Estimated by a model fitted to DFT

## Pt(111) on GaN(11−20) (wurtzite structure)
ML-predicted r2SCAN+rVV10 results
remark: this method failed its lab check
work of separation: 2.26 J/m²

## cubic La2O3(110) on an orthorhombic RuGa2(111) substrate
ML-predicted r2SCAN+rVV10 results
work of separation: 1.32 J/m²

## Pm-3m TiRe(110) on Im-3m Cs(111)
ML-predicted r2SCAN+rVV10 results
work of separation: 1.06 J/m²

## orthorhombic HfGe2(010) on an orthorhombic V3B4(001) substrate
ML-predicted r2SCAN+rVV10 results
work of separation: 3.91 J/m²

## trigonal ZrTe2(0001) on a hexagonal CdBr2(0001) [4H polytype] substrate
ML-predicted r2SCAN+rVV10 results
remark: this method failed a lab check: work of separation
work of separation: 0.25 J/m²

## P63/mmc Co(0001) on Fd-3m YIr2(111)
ML-predicted r2SCAN+rVV10 results
work of separation: 3.31 J/m²

## cubic PdSb2(110) on a cubic V3Si(110) substrate
ML-predicted r2SCAN+rVV10 results
work of separation: 3.9 J/m²

## orthorhombic MoGe2(100) on a cubic ScAs(100) substrate
ML-predicted r2SCAN+rVV10 results
work of separation: 1.28 J/m²

## cubic Rh(100) on a cubic TaIr3(111) substrate
ML-predicted r2SCAN+rVV10 results
work of separation: 5.33 J/m²

## monoclinic BiVO4(110) on an orthorhombic AlGaN2(110) [wurtzite (10-10)] substrate
ML-predicted r2SCAN+rVV10 results
work of separation: 1.37 J/m²

## Li(110)/Nb2C(01−11) stack
ML-predicted r2SCAN+rVV10 results
remark: this method has passed no lab check, and failed one on pairs that react
work of separation: 1.98 J/m²

## cubic NdMg2(110) on a hexagonal Lu(0001) substrate
ML-predicted r2SCAN+rVV10 results
work of separation: 2.18 J/m²

## Pm-3m ScAl3(100) on P4/mmm FePt(001)
ML-predicted r2SCAN+rVV10 results
work of separation: 3.92 J/m²

## Pm-3m SrMg(100) on Fm-3m ScAs(100)
ML-predicted r2SCAN+rVV10 results
work of separation: 1.17 J/m²

## orthorhombic Ga(001) on a tetragonal Rb2HgO2(101) substrate
ML-predicted r2SCAN+rVV10 results
remark: this method failed a lab check: work of separation
work of separation: 0.71 J/m²

## cubic PtSn2(110) on an orthorhombic Sb2Se3(100) substrate
ML-predicted r2SCAN+rVV10 results
remark: this method failed a lab check: work of separation
work of separation: 0.45 J/m²

## P-6m2 WC(11-20) on C2/c ZrMo2O8(20-1)
ML-predicted r2SCAN+rVV10 results
remark: this method failed a lab check: work of separation
work of separation: 2.09 J/m²

## Cmcm SrSn(111) on Pm-3m Rb3AuO(110)
ML-predicted r2SCAN+rVV10 results
remark: this method failed a lab check: work of separation
work of separation: 0.56 J/m²

## cubic ZrRu(110) on a hexagonal BaNiO3(11-20) substrate
ML-predicted r2SCAN+rVV10 results
remark: this method failed a lab check: work of separation
work of separation: 4.78 J/m²

## cubic TiN(100) on a hexagonal Hf2S(10-12) substrate
ML-predicted r2SCAN+rVV10 results
work of separation: 2.12 J/m²

## tetragonal Zr2Ni(110) on a cubic BaO(100) substrate
ML-predicted r2SCAN+rVV10 results
remark: this method failed a lab check: work of separation
work of separation: 1.82 J/m²

## cubic SrS(100) on a rhombohedral Ba2BiSbO6(01-12) substrate
ML-predicted r2SCAN+rVV10 results
work of separation: 0.72 J/m²

## I-42d CdSnP2(110) on Fm-3m Mg2Sn(110)
ML-predicted r2SCAN+rVV10 results
work of separation: 1.13 J/m²

## F-43m CdS(111)B on F-43m InAs(111)A
ML-predicted r2SCAN+rVV10 results
work of separation: 1.65 J/m²

## hexagonal YSi2(11-20) on a monoclinic MoTe2(001) substrate
ML-predicted r2SCAN+rVV10 results
work of separation: 0.55 J/m²

## cubic Ag3PO4(110) on a monoclinic SrBiO3(010) substrate
ML-predicted r2SCAN+rVV10 results
work of separation: 1.05 J/m²

## Fm-3m Pd(111) on Pmn21 Te2SO7(110)
ML-predicted r2SCAN+rVV10 results
remark: this method failed a lab check: work of separation
work of separation: 0.96 J/m²

## cubic ScPt(110) on a tetragonal Cu2ZnSiTe4(110) substrate
ML-predicted r2SCAN+rVV10 results
remark: this method failed a lab check: work of separation
work of separation: 1.25 J/m²

## P63/mmc CuS(0001) on R-3m Bi2Te2Se(0001)
ML-predicted r2SCAN+rVV10 results
remark: this method failed a lab check: work of separation
work of separation: 0.61 J/m²

## cubic TiN(100) on a cubic TiRu(111) substrate
ML-predicted r2SCAN+rVV10 results
work of separation: 2.62 J/m²

## orthorhombic Cr3C(010) on a rhombohedral CaCO3(0001) substrate
ML-predicted r2SCAN+rVV10 results
remark: this method failed a lab check: work of separation
work of separation: 1.54 J/m²

## Ni(111)/corundum-structured In2O3(11−20) stack
ML-predicted r2SCAN+rVV10 results
remark: this method failed a lab check: a work of adhesion's change between two substrates
work of separation: 1.8 J/m²